Task: estimate the ML-r2SCAN result for Ta3NbPt2N2 [P4/mmm].
Answer: first (lowest) plasmon energy 15.5 eV

Task: estimate the ML-r2SCAN result for Mg2Ta2C3 [R-3m].
Answer: σ_abs/V for a small spherical nanoparticle in water at λ = 700–1350 nm 8.05 μm²/μm³

Q: What does ML-r2SCAN give for Co3U [Pm-3m]?
A: The σ_abs/V for a small spherical nanoparticle in water at λ = 400–700 nm is 7.46 μm²/μm³.

Task: estimate the ML-HSE06 result for Lu4Al3FePb4Ca4O24 [P-43m].
Answer: saturation magnetic polarisation J_s 0.006 T

Q: What does ML-r2SCAN give for AgSiNH2S2 [I-42d]?
A: The maximum longitudinal piezoelectric coefficient d_33* is 2.2 pC/N.

Task: estimate the ML-r2SCAN result for K2In2SnO6 [C2/m].
Answer: estimated lowest direct bandgap including spin-orbit interaction 3.10 eV

Q: What does ML-r2SCAN with HSE06's shift give for glassy Hf0.56Ca0.44O0.321N0.826 (remark: a learned potential made the glass; this method failed a lab check)?
A: The index of refraction at 633 nm is 2.372.

Task: estimate the ML-r2SCAN+rVV10 result for glassy C20N30Se50 (2.934 g/cc) (remark: a learned potential made the glass; the potential biases the coordination).
Answer: mean coordination 3.0

Q: What does ML-r2SCAN give for Y2Cr2O7(TeO3)2 [P-1]?
A: The cohesive energy including spin-orbit coupling is 5.18 eV atom⁻¹.

Task: estimate the ML-r2SCAN result for In4Pd2Zn3 [C2/m].
Answer: real dielectric function ε_1(633 nm) -19.9

Q: What does ML-r2SCAN give for Sr2RhPd3Ge4 [P-4m2]?
A: The plasmonic quality factor −ε_1/ε_2 at 633 nm is 0.82.

Task: estimate the ML-r2SCAN + SOC result for ZrRb2Cl4Br2 [I4/mmm].
Answer: valence-band spin splitting 0.00 meV

Task: estimate the ML-r2SCAN+rVV10 result for Cr3Cs8AsSe12 [P65].
Answer: T_MF 68 K

Task: estimate the ML-DD-r2SCANH with spin-orbit coupling result for WYN3 [C2/c].
Answer: DD-r2SCANH minimum direct gap minus fundamental gap 0.167 eV

Task: estimate the ML-r2SCAN result for a neutral Cu vacancy in Cu2HgGeTe2Se2 [Fmm2].
Answer: change in total supercell magnetisation on introducing a vacancy 0.000 μ_B

Q: What does ML-r2SCAN give for Pd7Ge [R-3m]?
A: The energy of cohesion is 4.30 eV atom⁻¹.

Q: What does ML-r2SCAN+rVV10 give for I41md NbP(001) covered by I-42m Cu2ZnGeS4(110)?
A: The shortest distance across the interface is 2.39 angstrom.

Task: estimate the ML-r2SCAN result for Sc4GeTeRh10 [Pbam].
Answer: Fermi-surface rms average of v_F 2.79 ×10⁵ m/s

Q: What does ML-r2SCAN+U give for OsFeBaO6 [P312] (at a temperature of 300 K)?
A: The 90% quantile of the κ_L-weighted phonon frequency distribution is 171 cm-1.

Task: estimate the ML-r2SCAN + SOC result for Ag3RbO2 [R-3].
Answer: k-linear spin-splitting coefficient of the valence band 0.0000 eV Å

Task: estimate the ML-r2SCAN+rVV10 shifted to the HSE06 gap result for Tl5BrF4 [C2/m].
Answer: zero-frequency electronic birefringence Δn(0) 0.047

Task: estimate the ML-r2SCAN result for LaYIr2Si2 [P4/nmm].
Answer: K/μ 1.89

Task: estimate the ML-r2SCAN result for InPt2Sr [P63/mmc].
Answer: interband part of Im ε(ω) at a photon energy of 5 eV 4.39

Q: What does ML-r2SCAN give for ZnIn3 [P63/mmc]?
A: The real dielectric function ε_1(633 nm) is -44.6.